Calculated results with some random noise added

β-Si3N4 in P63/m, complex of an Al_Si substitution and Ge substituting for Si | approximate HSE06 | charge-neutral pair binding energy -0.08 eV
wurtzite GaN, Sn on Ga's site next to a vacancy of Ga | approximate HSE06 | energy released by the reaction Sn_Ga(+1) + v_Ga(-1) → Sn_Ga–v_Ga(0) 1.02 eV
cuprite Cu2O, Zn on the Cu sublattice paired with the Na_Cu substitutional defect at nearest-neighbour distance | approximate HSE06 | binding energy (positive if they attract) (Fermi level at the conduction band's bottom) -0.15 eV
hexagonal BN, nearest-neighbour configuration of the Si-on-B substitution and substitutional Si on the B site | approximate HSE06 | binding energy (positive if they attract) (Si_B(0) + Si_B(0) → Si_B–Si_B(0)) 0.72 eV
wurtzite AlN in P63mc, Mg in place of one Al atom paired with interstitial H | approximate HSE06 | E_B (neutral) 3.91 eV
MgO in Fm-3m, complex of substitutional aluminum on the magnesium sublattice and a F_O substitution | approximate HSE06 | binding energy (positive if they attract) (Al_Mg(+1) + F_O(+1) → Al_Mg–F_O(+2)) -0.98 eV
HfZrO4 in Pc, first-neighbour pair formed by the Si_Hf substitutional defect and one Al atom in place of a host Hf atom, an ordered alloy | approximate HSE06 | neutral binding energy 0.48 eV
4H-SiC in P63mc, S on C's site next to vanadium (V, which isn't a vacancy) on Si's site | approximate HSE06 | binding energy (positive if they attract) (S_C(+2) + vanadium_Si(0) → S_C–vanadium_Si(+2)) 1.1 eV
cubic Sc2O3, Al_Sc-N_O complex | approximate HSE06 | charge-neutral pair binding energy 0.52 eV
ZB GaAs, vacancy left by a missing As atom with interstitial H as its nearest neighbour | approximate HSE06 (remark: v_As–H_i(-2) can rearrange into a lower defect; v_As–H_i can rearrange into a lower defect; v_As can rearrange into a lower defect) | complex binding energy with E_F at the conduction band's bottom 1.03 eV
monoclinic HfO2 in P21/c, complex of barium substituting for hafnium and substitutional nitrogen on the oxygen sublattice | approximate HSE06 (remark: the host may rearrange around Ba_Hf(0)) | binding energy of the pair in charge state +2 2.88 eV
alpha-SnO in P4/nmm, Ga on Sn's site next to a vacancy of O | approximate HSE06 | binding energy when E_F lies at mid-gap 0.6 eV